Machine-learning estimates, not calculations

## orthorhombic Y$_3$Ge$_4$(001) on top of orthorhombic SrRuO$_3$(100)
estimated r²SCAN+rVV10 results
interface separation energy: 2.55 J/m^2

## Cmcm Fe3Al2Si4(010) on Pnma YScO3(110)
estimated r²SCAN+rVV10 results
remark: this method failed a lab check: work of separation
interface separation energy: 1.85 J/m^2

## fcc Pd(110) on top of orthorhombic Ag$_5$SbS$_4$(010)
estimated r²SCAN+rVV10 results
remark: this method failed a lab check: work of separation
interface separation energy: 2.79 J/m^2

## hexagonal Mo$_2$GaC(0001) on top of tetragonal MgF$_2$(101)
estimated r²SCAN+rVV10 results
remark: this method failed a lab check: work of separation
interface separation energy: 1.14 J/m^2

## cubic YZn(110) on top of tetragonal CuAl$_2$(110)
estimated r²SCAN+rVV10 results
interface separation energy: 2.47 J/m^2

## cubic Fe(110) on top of tetragonal TiAl$_3$(101)
estimated r²SCAN+rVV10 results
interface separation energy: 4.07 J/m^2

## P42/m La2Pd2O5(100) on P-4m2 AlInP2(100) [zincblende (110)]
estimated r²SCAN+rVV10 results
interface separation energy: 1.58 J/m^2

## R-3m MoB2(10-14) on P21/c Ba2Bi2O5(10-1)
estimated r²SCAN+rVV10 results
remark: this method failed a lab check: work of separation
interface separation energy: 1.01 J/m^2

## AlB2-type YSi$_2$(10$\bar{1}$0) on top of cubic LaCd(111)
estimated r²SCAN+rVV10 results
interface separation energy: 1.9 J/m^2

## tetragonal MnAl(001) on top of hexagonal Zr$_5$Al$_3$C(0001)
estimated r²SCAN+rVV10 results
interface separation energy: 3.51 J/m^2

## tetragonal CdSiAs$_2$(101) on top of cubic AlAs(110)
estimated r²SCAN+rVV10 results
interface separation energy: 0.75 J/m^2

## bcc Li(110) on top of orthorhombic CsCuO(010)
estimated r²SCAN+rVV10 results
remark: this method failed a lab check: work of separation
interface separation energy: 0.63 J/m^2

## Pm-3m PrCd(110) on Fm-3m NiSi2(110)
estimated r²SCAN+rVV10 results
interface separation energy: 2.73 J/m^2

## P63/mmc Tm(10-11) on P63/mmc Zr(0001)
estimated r²SCAN+rVV10 results
interface separation energy: 2.76 J/m^2

## 413 MAX phase AlTi$_4$N$_3$(0001) on top of hexagonal Ru(10$\bar{1}$1)
estimated r²SCAN+rVV10 results
interface separation energy: 6.34 J/m^2

## monoclinic Ba$_2$ZnO$_3$(001) on top of tetragonal Pb$_2$ZrTiO$_6$(110) [perovskite (100)]
estimated r²SCAN+rVV10 results
interface separation energy: 2.02 J/m^2